ML estimates for known or invented materials (not calculations):

| Formula | Theory | Remark | Result |
|---|---|---|---|
| Hg₀.₃₁₂₅Cd₀.₂₅Mg₀.₄₃₇₅S₀.₆₈₇₅Se₀.₃₁₂₅/Zn₀.₂₅Mg₀.₇₅Se, coherently strained to (001)-oriented ZnTe | ML-HSE06 + spin-orbit coupling | this method failed a lab check | conduction-band offset (Zn₀.₂₅Mg₀.₇₅Se minus Hg₀.₃₁₂₅Cd₀.₂₅Mg₀.₄₃₇₅S₀.₆₈₇₅Se₀.₃₁₂₅) 1.0 eV |
| In₀.₅₆₂₅Al₀.₄₃₇₅As/AlAs₀.₆₈₇₅Sb₀.₃₁₂₅, coherently strained to (001)-oriented InAs | ML-HSE06 + spin-orbit coupling | this method failed a lab check | conduction-band offset (AlAs₀.₆₈₇₅Sb₀.₃₁₂₅ minus In₀.₅₆₂₅Al₀.₄₃₇₅As) 0.4 eV |
| Al₀.₁₈₇₅Ga₀.₈₁₂₅N/Mg₀.₃₇₅Zn₀.₆₂₅O, coherently strained to (0001)-oriented In₀.₂₅Ga₀.₇₅N | ML-HSE06 + spin-orbit coupling | this method failed a lab check | conduction-band offset (Mg₀.₃₇₅Zn₀.₆₂₅O minus Al₀.₁₈₇₅Ga₀.₈₁₂₅N) 0.0 eV |
| In0.625Al0.1875Ga0.1875Sb/In0.875Al0.0625Ga0.0625Sb on InSb(110) | ML-HSE06 + spin-orbit coupling | this method failed a lab check | conduction-band offset (In₀.₈₇₅Al₀.₀₆₂₅Ga₀.₀₆₂₅Sb minus In₀.₆₂₅Al₀.₁₈₇₅Ga₀.₁₈₇₅Sb) 0.0 eV |
| In₀.₃₇₅Ga₀.₆₂₅As₀.₈₁₂₅Sb₀.₁₈₇₅/In₀.₇₅Ga₀.₂₅As₀.₈₇₅P₀.₁₂₅, coherently strained to (001)-oriented InP | ML-HSE06 + spin-orbit coupling | this method failed a lab check | conduction-band offset (In₀.₇₅Ga₀.₂₅As₀.₈₇₅P₀.₁₂₅ minus In₀.₃₇₅Ga₀.₆₂₅As₀.₈₁₂₅Sb₀.₁₈₇₅) -0.1 eV |
| AlAs₀.₅₆₂₅Sb₀.₄₃₇₅/In₀.₄₃₇₅Al₀.₅₆₂₅As₀.₈₁₂₅P₀.₁₈₇₅, coherently strained to (001)-oriented GaAs₀.₇₅P₀.₂₅ | ML-HSE06 + spin-orbit coupling | this method failed a lab check | conduction-band offset (In₀.₄₃₇₅Al₀.₅₆₂₅As₀.₈₁₂₅P₀.₁₈₇₅ minus AlAs₀.₅₆₂₅Sb₀.₄₃₇₅) 0.2 eV |
| GaP₀.₆₂₅Sb₀.₃₇₅/MgS, coherently strained to (110)-oriented GaAs | ML-HSE06 + spin-orbit coupling | this method failed a lab check | conduction-band offset (MgS minus GaP₀.₆₂₅Sb₀.₃₇₅) 0.3 eV |
| In₀.₅Al₀.₁₈₇₅Ga₀.₃₁₂₅As/Al₀.₃₁₂₅Ga₀.₆₈₇₅As₀.₆₂₅Sb₀.₃₇₅, coherently strained to (001)-oriented InP | ML-HSE06 + spin-orbit coupling | this method failed a lab check | conduction-band offset (Al₀.₃₁₂₅Ga₀.₆₈₇₅As₀.₆₂₅Sb₀.₃₇₅ minus In₀.₅Al₀.₁₈₇₅Ga₀.₃₁₂₅As) 0.5 eV |
| In0.3125Al0.6875P/Al0.5Ga0.5As0.8125P0.1875 on GaAs(001) | ML-HSE06 + spin-orbit coupling | this method failed a lab check | conduction-band offset (Al₀.₅Ga₀.₅As₀.₈₁₂₅P₀.₁₈₇₅ minus In₀.₃₁₂₅Al₀.₆₈₇₅P) 0.3 eV |
| In₀.₄₃₇₅Ga₀.₅₆₂₅As/In₀.₂₅Al₀.₇₅As, coherently strained to (001)-oriented InAs | ML-HSE06 + spin-orbit coupling | this method failed a lab check | conduction-band offset (In₀.₂₅Al₀.₇₅As minus In₀.₄₃₇₅Ga₀.₅₆₂₅As) 0.8 eV |
| In₀.₉₃₇₅Al₀.₀₆₂₅As₀.₁₈₇₅P₀.₈₁₂₅/CdS, coherently strained to (001)-oriented InP | ML-HSE06 + spin-orbit coupling | this method failed a lab check | conduction-band offset (CdS minus In₀.₉₃₇₅Al₀.₀₆₂₅As₀.₁₈₇₅P₀.₈₁₂₅) -0.2 eV |
| Zn0.0625Cd0.9375Te/Cd0.1875Mg0.8125Se0.1875Te0.8125 on CdTe(001) | ML-HSE06 + spin-orbit coupling | this method failed a lab check | conduction-band offset (Cd₀.₁₈₇₅Mg₀.₈₁₂₅Se₀.₁₈₇₅Te₀.₈₁₂₅ minus Zn₀.₀₆₂₅Cd₀.₉₃₇₅Te) 0.6 eV |
| AlAs/In₀.₆₂₅Al₀.₃₇₅As₀.₁₂₅P₀.₈₇₅, coherently strained to (001)-oriented GaAs | ML-HSE06 + spin-orbit coupling | this method failed a lab check | conduction-band offset (In₀.₆₂₅Al₀.₃₇₅As₀.₁₂₅P₀.₈₇₅ minus AlAs) 0.1 eV |
| InP/Al₀.₅₆₂₅Ga₀.₄₃₇₅As, coherently strained to (001)-oriented InP | ML-HSE06 + spin-orbit coupling | this method failed a lab check | conduction-band offset (Al₀.₅₆₂₅Ga₀.₄₃₇₅As minus InP) 0.4 eV |
| Al₀.₈₁₂₅Ga₀.₁₈₇₅As₀.₀₆₂₅Sb₀.₉₃₇₅/Al₀.₀₆₂₅Ga₀.₉₃₇₅As₀.₄₃₇₅Sb₀.₅₆₂₅, coherently strained to (001)-oriented InP | ML-HSE06 + spin-orbit coupling | this method failed a lab check | conduction-band offset (Al₀.₀₆₂₅Ga₀.₉₃₇₅As₀.₄₃₇₅Sb₀.₅₆₂₅ minus Al₀.₈₁₂₅Ga₀.₁₈₇₅As₀.₀₆₂₅Sb₀.₉₃₇₅) -0.3 eV |
| In₀.₇₅Al₀.₂₅P/Ge, coherently strained to (110)-oriented Ge | ML-HSE06 + spin-orbit coupling | this method failed a lab check | conduction-band offset (Ge minus In₀.₇₅Al₀.₂₅P) -0.2 eV |
| In0.5625Ga0.4375As/In0.6875Al0.3125As0.25Sb0.75 on InAs(001) | ML-HSE06 + spin-orbit coupling | this method failed a lab check | conduction-band offset (In₀.₆₈₇₅Al₀.₃₁₂₅As₀.₂₅Sb₀.₇₅ minus In₀.₅₆₂₅Ga₀.₄₃₇₅As) 0.8 eV |
| AlAs₀.₁₈₇₅P₀.₈₁₂₅/GaAs₀.₅₆₂₅P₀.₄₃₇₅, coherently strained to (001)-oriented ZnS₀.₈₇₅Se₀.₁₂₅ | ML-HSE06 + spin-orbit coupling | this method failed a lab check | conduction-band offset (GaAs₀.₅₆₂₅P₀.₄₃₇₅ minus AlAs₀.₁₈₇₅P₀.₈₁₂₅) 0.6 eV |
| In0.3125Ga0.6875As/In0.3125Al0.5Ga0.1875P on GaAs(001) | ML-HSE06 + spin-orbit coupling | this method failed a lab check | conduction-band offset (In₀.₃₁₂₅Al₀.₅Ga₀.₁₈₇₅P minus In₀.₃₁₂₅Ga₀.₆₈₇₅As) 0.4 eV |
| In₀.₁₂₅Al₀.₅₆₂₅Ga₀.₃₁₂₅N/GaN, coherently strained to (0001)-oriented AlN | ML-HSE06 + spin-orbit coupling | this method failed a lab check | conduction-band offset (GaN minus In₀.₁₂₅Al₀.₅₆₂₅Ga₀.₃₁₂₅N) -0.2 eV |
| In₀.₇₅Ga₀.₂₅As₀.₈₇₅Sb₀.₁₂₅/In₀.₃₇₅Al₀.₁₂₅Ga₀.₅As, coherently strained to (001)-oriented InP | ML-HSE06 + spin-orbit coupling | this method failed a lab check | conduction-band offset (In₀.₃₇₅Al₀.₁₂₅Ga₀.₅As minus In₀.₇₅Ga₀.₂₅As₀.₈₇₅Sb₀.₁₂₅) 0.3 eV |
| Al₀.₆₂₅Ga₀.₃₇₅N/In₀.₃₁₂₅Al₀.₆₈₇₅N, coherently strained to (0001)-oriented AlN | ML-HSE06 + spin-orbit coupling | this method failed a lab check | conduction-band offset (In₀.₃₁₂₅Al₀.₆₈₇₅N minus Al₀.₆₂₅Ga₀.₃₇₅N) -1.1 eV |
| In0.6875Ga0.3125As/AlP0.3125Sb0.6875 on InP(001) | ML-HSE06 + spin-orbit coupling | this method failed a lab check | conduction-band offset (AlP₀.₃₁₂₅Sb₀.₆₈₇₅ minus In₀.₆₈₇₅Ga₀.₃₁₂₅As) 0.9 eV |
| Ge/Si₀.₉₃₇₅Ge₀.₀₆₂₅, coherently strained to (110)-oriented AlAs₀.₈₇₅P₀.₁₂₅ | ML-HSE06 + spin-orbit coupling | this method failed a lab check | conduction-band offset (Si₀.₉₃₇₅Ge₀.₀₆₂₅ minus Ge) -0.4 eV |